Estimated by a model fitted to DFT

cubic BAs (F-43m), I_As-O_As pair by ML-estimated HSE06 (remark: shallow levels aren't counted) → energy of the +2/+1 transition above the valence band top 0.22 eV
MgO (Fm-3m), nearest-neighbour pair of interstitial C and one Cu atom in an interstitial position by ML-HSE06 (remark: shallow levels aren't counted) → ε(+2/+1) − E_V 2.7 eV
4H-SiC, Ag occupying one C site and Sb substituting for C on neighbouring sites by ML-HSE06 (remark: shallow levels aren't counted) → thermodynamic +2/+1 level above the valence band 0.59 eV
HfZrO4 (Pc), N on O's site next to Zn on Zr's site, an ordered alloy by estimated HSE06 (remark: shallow levels aren't counted) → thermodynamic charge transition level (+1/-1) from the valence band 2.45 eV